{"compound": "CuAu(101)/rutile-type OsO2(101) interface", "method": "ML-r2SCAN+rVV10", "remark": "this method failed a lab check", "W_sep [J m⁻²]": 1.58}
{"compound": "Rh2RuTe6", "space_group": "C2/m", "method": "ML-DFT-r2SCAN", "G-modulus [GPa]": 51}